Estimates from a network trained on simulations (not simulated directly)

formula	space group	theory	max. e31,f (clamped film) [C/m²]
lanthanum lutetium niobium oxide LaLuNb2O8	No. 119	ML-r²SCAN	0.140
calcium lithium americium oxide Ca5Li2Am2O12	No. 5	ML-r2SCAN+U and HSE06	0.37
B4Lu3Na3O12	No. 186	ML-r²SCAN	0.37
Gd5S12Se2	No. 1	ML-r2SCAN+U and HSE06	0.46
Sn2O3(TeO4)	Pmn21	ML-r2SCAN+rVV10 and r2SCAN	0.47
ZnAlON	Pca21	ML-r²SCAN	0.99
Ce6Mn2CoBr30	Cm	ML-r2SCAN+U+rVV10 and HSE06	0.072
BeCu2GeO4	No. 121	ML-r²SCAN	0.345